Q: What does ML-DFT-r2SCAN give for the (21-30) TaMo2N3 surface in P-6m2?
A: The work function Φ is 4.24 eV.